Estimates, from a fitted model

Table. ML-estimated fundamental band gap [electron volts].
K0.7Rb0.3LuSe2 is 3.2
Sn0.06Te0.15Pb0.94Se0.85 is 0.16
RhSe6Cl3 is 1.5
CsZr0.4W1.6O6 is 3.5
Na2CdAlF7 is 7.6
Na0.85Li0.15H2I3O9 is 4.1
Ce2MgCoO6 is 2.0
KEuSnS4 is 1.5